| Crystal | Functional | Remark | Result |
|---|---|---|---|
| ML PbI2 contacted by Hf (0001) | ML-r²SCAN+rVV10 | - | energy per unit area to separate the interface into unrelaxed slabs 2.65 J/m² |
| a-(Sc2O3)0.307(TiO2)0.471(SiO2)0.222 | ML-DFT (r2SCAN) | a learned potential made the glass | estimated bandgap with tail states 3.22 eV |